Predictions of a model fitted to DFT for known or invented materials (not calculations)

ML-r2SCAN meta-GGA predicts that Hf4 N5 [I4/m] has a Debye temperature of 514 K.
ML-r2SCAN meta-GGA predicts that Bi1 Mg14 Zr1 [Amm2] has a permittivity at 633 nm (ε1) of -21.9.
ML-HSE06 hybrid DFT gives As1 P1 Sr1 [C2] a predicted least direct gap of 1.24 eV.
ML-r2SCAN meta-GGA gives S8 Sc4 Ti1 [R-3m] a Debye temperature of 434 K.